a-(Ga$_{0.7}$Al$_{0.23}$Sc$_{0.07}$)$_{2}$O$_{3}$ was studied in ML-r2SCAN+rVV10 (remark: a learned potential made the glass), where its formation energy per atom (E$_{form}$) equals -2.40 eV per atom.
amorphous Au63Hf14Zn13Al10 oxide was studied in ML-r2SCAN+rVV10 (remark: a learned potential made the glass), where its elastic modulus (E) equals 72 GPa.
Within ML-DFT-r2SCAN, tetragonal Y$_{2}$Ag$_{7}$O$_{2}$Br$_{7}$Cl$_{2}$ (I4/mmm) is found to have a formation energy of -1.21 eV per atom.
CuSe2 on c-BN(110) was studied in ML-r2SCAN with HSE06 band edges (remark: this method failed a lab check), where its φ$_{Bn}$ equals 3.01 eV.
monoclinic La$_{2}$Y$_{3}$Sc (C2/c) was studied in ML-DFT-r2SCAN, where its estimated E$_{g}$ equals 0.00 eV.
Within ML-DFT-r2SCAN, the (110) surface of tetragonal TiGe$_{2}$O$_{6}$ (P4$_{2}$/mnm) is found to have a VBM depth below vacuum of 8.03 eV.
Within ML-r2SCAN+rVV10, tetragonal SrV$_{3}$PbO$_{9}$ (P4/nmm) is found to have a bulk modulus B of 74 GPa.
Within ML-r2SCAN with HSE06 band edges, Pr on K's site in K2ZnSnSe4 (I-4) (remark: further charges may be stable; 4f levels left out) is found to have a (+1/0) charge transition level above the VBM of 1.71 eV.
K2SiTe3O12 (R-3m) was studied in ML-DFT-HSE06, where its estimated E$_{g}$ equals 2.98 eV.
Within ML-r2SCAN+rVV10 with HSE06 band edges, the interface between Pb(111) and anatase-type TiO$_{2}$(101) is found to have a φ$_{Bn}$ of 0.17 eV.
amorphous silicon scandium titanium oxide (Si$_{0.64}$Sc$_{0.33}$Ti$_{0.03}$O$_{1.835}$) was studied in ML-DFT-r2SCAN (remark: a learned potential made the glass), where its formation energy per atom (ΔE$_{f}$) equals -3.15 eV per atom.
Within ML-r2SCAN+rVV10, rhombohedral RbCsTe$_{2}$ (R3m) is found to have an estimated E$_{g}$ of 0.96 eV.
The (110) surface of Bi2Mo3O12 (Pba2) was studied in ML-DFT-r2SCAN, where its VBM depth below vacuum equals 7.68 eV.
Within ML-DFT-HSE06, tetragonal barium peroxide (I4/mmm) is found to have an electronic part of the relative permittivity (ε$_{el}$) of 3.24.
orthorhombic BaPbO$_{3}$(001) on a cubic CrN(100) substrate was studied in ML-r2SCAN+rVV10 with HSE06 band edges, where its valence band offset of BaPbO$_{3}$ with respect to CrN equals -0.71 eV.
a-YAlSiON (14.6 at.% Y, 13.8 at.% Al, 12.2 at.% Si, 44.6 at.% O and 14.9 at.% N) was studied in an ML model of a learned potential, where its density equals 3.82 g/cm3.
monoclinic CaLaPtPd$_{2}$ (C2/m) was studied in ML-DFT-r2SCAN, where its Drude plasma frequency equals 3.26 eV.
cubic Tl$_{3}$InF$_{6}$ (Fm$\bar{3}$m) was studied in ML-DFT-HSE06, where its electronic part of the relative permittivity (ε$_{el}$) equals 2.96.
Within ML-r2SCAN+rVV10, the layered antiperovskite Na$_{4}$OI$_{2}$(001)/orthorhombic BaTiO$_{3}$(100) interface (remark: this method failed a lab check) is found to have a work of separation (WoS) of 0.51 J/m2.
Within ML-r2SCAN with HSE06's shift, a-(Zr$_{0.67}$Si$_{0.13}$Hf$_{0.12}$Ti$_{0.08}$)O$_{2}$ (remark: a learned potential made the glass; this method failed a lab check) is found to have an estimated Tauc-plot optical bandgap of 4.64 eV.
triclinic Zn$_{11}$PdTe$_{8}$Se$_{4}$ (P1) was studied in ML-DFT-HSE06, where its estimated E$_{g}$ equals 0.74 eV.
Within ML-r2SCAN+rVV10, a-SiBSrYON (27 at.% Si, 6.9 at.% B, 6.4 at.% Sr, 5.5 at.% Y, 4.3 at.% O and 49.8 at.% N) (remark: a learned potential made the glass) is found to have a formation energy per atom (E$_{form}$) of -1.37 eV per atom.
Within an ML model of a dielectric-dependent hybrid + spin-orbit coupling, the interface of β-In$_{0.25}$Ga$_{1.75}$O$_{3}$ with β-Al$_{0.5}$In$_{0.5}$GaO$_{3}$ on a (001) β-Al$_{1.5}$Ga$_{0.5}$O$_{3}$ substrate (remark: this method failed a lab check) is found to have a conduction band offset of β-Al$_{0.5}$In$_{0.5}$GaO$_{3}$ with respect to β-In$_{0.25}$Ga$_{1.75}$O$_{3}$ of 0.10 eV.
the interface between TiAl(101) and WO$_{3}$(010) was studied in ML-r2SCAN+rVV10 with HSE06 band edges, where its φ$_{Bn}$ equals -0.15 eV.